Machine-learning estimates, not calculations

Compound	Method	Remark	Interfacial work of separation [J/m^2]
Ru4Si3(001) [Pnma]/Sr2Sn(100) [Pnma] junction	surrogate r²SCAN+rVV10	this method failed a lab check: work of separation	1.8